Formula & Symmetry & System & Functional & Remark & Result \\
\hline
FeIr3 & P63/mmc & - & ML-PBEsol with spin–orbit coupling & - & bulk resistivity at room temperature 43.3 μΩ-cm \\
Eu3Y2Ni4Ge4Bi6Pd6 & Pm, #6 & - & ML-r2SCAN+rVV10, from the Fermi surface & - & direction-averaged plasma frequency 2.59 eV \\
Nb8AsS5O10 & P4mm & - & ML-DFT (r2SCAN) & - & G-modulus 57 GPa \\
LiSr6Zr22 & R3m & - & ML-DFT (r2SCAN) & - & compression modulus 52 GPa \\
amorphous Fe69B18Mn9Au4 & - & - & ML-DFT (r2SCAN) & a learned potential made the glass & dens. 7.82 g cm⁻³ \\
amorphous Ba0.6Si0.4O1.02N0.25 in contact with single-layer MoS2 & - & - & ML-r2SCAN with hybrid band edges & a learned potential made the glass; this method failed a lab check & ΔEc (Ba0.6Si0.4O1.02N0.25 relative to MoS2) 2.90 eV \\
TaMo6 & R-3m & (10-17) surface & ML-DFT (r2SCAN) & - & surface energy γ 3.24 J/m^2 \\
GaAs(110)–Mo2S3 interface & - & - & ML-r2SCAN with HSE06 band edges & this method failed a lab check & n-type Schottky barrier 0.72 eV \\
GaAs(110)–LaRh3 interface & - & - & ML-DFT (r2SCAN) & - & γ_int -0.39 J/m^2 \\
InAgZn2 & P4/mmm, #123 & - & ML-DFT (r2SCAN) & - & estimated electronic band gap 0.00 eV \\
amorphous Al32S46Te22 & - & - & ML-r2SCAN with HSE06's shift & a learned potential made the glass; this method failed a lab check & estimated Tauc band gap 1.50 eV \\
SrNb2O6 & Fm-3m, #225 & substitutional nitrogen impurity at the oxygen site (NO) & ML-hybrid DFT (HSE06) & further charges may be stable & transition level ε(0/+) measured from the VBM 1.22 eV \\
amorphous 70.1TiO2-20.8Ta2O5-5.2Sc2O3-3.9B2O3 (mol%) & - & - & ML-r2SCAN with HSE06's shift & a learned potential made the glass; this method failed a lab check & estimated Tauc band gap 4.21 eV \\
Zn4HfN4 & Pnma, #62 & - & ML-G0W0 with spin-orbit coupling & - & estimated electronic band gap 1.93 eV \\
ZnGaRuO4 & Imma, #74 & - & ML-r2SCAN+U & without LO-TO splitting & highest-frequency Γ mode without LO–TO splitting 675 1/cm \\
Sr5PrGa6Si2As6 & Cmmm & - & ML-r2SCAN+rVV10 & 4f levels left out & estimated electronic band gap 0.00 eV \\